Machine-learning estimates, not calculations

Within ML-r2SCAN+rVV10, Pnnm PtO2 (100) grown on P42/mnm CoF2 (100) is found to have an ideal work of separation (W_sep) of 2.5 J/m2.
R-3m RbLaO2(10-14) on I4/mmm Sr2ZnN2(001) was studied in ML-r2SCAN+rVV10, where its ideal work of separation (W_sep) equals 1.42 J/m2.
Within ML-r2SCAN+rVV10, Pmmn Cu3Sn (001) grown on C2/m NbAs2 (20-1) is found to have an ideal work of separation (W_sep) of 1.64 J/m2.
Within ML-r2SCAN+rVV10, P-3m1 ZrTe2 (0001) grown on P63/mmc MoTe2 (0001) (remark: this method failed a lab check: work of separation) is found to have an ideal work of separation (W_sep) of 0.29 J/m2.